crystalline MoNb on a-HfO2; ML-DFT (r2SCAN) (remark: a learned potential made the glass; this method failed a lab check); EWF: 3.89 eV
D8m pentatungsten trisilicide (101) on top of orthorhombic AlGaN2(010) [wurtzite (10-10)]; ML-r2SCAN+rVV10 with HSE06 band edges (remark: this method failed a lab check); Ec − EF at the interface: 1.76 eV
gallium zinc boron oxynitride glass (Ga0.63Zn0.24B0.13O0.62N0.507); ML-r2SCAN with HSE06's shift (remark: a learned potential made the glass; this method failed a lab check); predicted Tauc gap: 2.77 eV
trigonal As2B4Sr2Tb [P-31m], B vacancy migration, path: the easiest; ML-r2SCAN on a learned potential's paths; barrier height for migration: 2.18 eV